Calculated results with some random noise added

Compound; Space group; Case; Theory; Result
zinc-blende InP; -; 1NN complex of Se substituting for P with Se substituting for P; approximate HSE06; pair binding energy for a Fermi level at the valence band's top -0.23 eV
beta-Ga2O3; C2/m; nearest-neighbour pair of the Fe_Ga substitutional defect and Mg at a site normally held by Ga; approximate HSE06; 0/-1 thermodynamic level below the CBM 2.93 eV